# Output of a DFT surrogate for materials that may not exist (not calculations)

compound; symmetry; case; functional; remark; result
LuTePPd3; P-3m1; -; ML-DFT-r2SCAN; -; formation enthalpy -0.80 eV atom⁻¹
Mg3ZnO4; Cm; Fe on Mg's site; ML-r2SCAN with HSE06 band edges; further charges may be stable; E(1+/0) - E_VBM 3.29 eV